Estimated by a model fitted to DFT

MgGeAs2(001) [I-42d] with a CdSnP2(100) [I-42d] overlayer by ML-estimated r2SCAN+rVV10 -> separation work 1.38 J m-2
Zr5Al3C(0001) [P63/mcm] with a MnAl(001) [P4/mmm] overlayer by ML-estimated r2SCAN+rVV10 -> separation work 3.51 J m-2
GeTe(100) [Fm-3m] with a BaMg2Bi2(0001) [P-3m1] overlayer by ML-estimated r2SCAN+rVV10 -> separation work 0.68 J m-2
CuGaS2(101) [I-42d] with a NbSi2(10-10) [P6222] overlayer by ML-estimated r2SCAN+rVV10 (remark: this method failed a lab check: work of separation) -> separation work 1.76 J m-2
PtSi(011) [Pnma] with a Ti2O3(01-12) [R-3c] overlayer by ML-estimated r2SCAN+rVV10 -> separation work 1.56 J m-2
RhTe(10-11) [P63/mmc] with a Ta2Se3(10-1) [P21/m] overlayer by ML-estimated r2SCAN+rVV10 -> separation work 0.82 J m-2
SrS2(112) [I4/mcm] with an Au(111) [Fm-3m] overlayer by ML-estimated r2SCAN+rVV10 (remark: this method failed a lab check: work of separation) -> separation work 1 J m-2
GaSb(111)A [F-43m] with a Cu(111) [Fm-3m] overlayer by ML-estimated r2SCAN+rVV10 (remark: this method failed a lab check: work of separation) -> separation work 1.67 J m-2
C2/c BiO2(111) on R-3m YOF(0001) by ML-estimated r2SCAN+rVV10 -> separation work 1.14 J m-2
GaN(10-10) [P63mc] with a LaAlO3(0001) [R-3c] overlayer by ML-estimated r2SCAN+rVV10 -> separation work 1.5 J m-2
MgSe(100) [Fm-3m] with a MoB2(10-14) [R-3m] overlayer by ML-estimated r2SCAN+rVV10 (remark: this method failed a lab check: work of separation) -> separation work 0.9 J m-2
Pm-3m VTc(100) on P42/mnm SnO2(100) by ML-estimated r2SCAN+rVV10 (remark: this method failed a lab check: work of separation) -> separation work 3.92 J m-2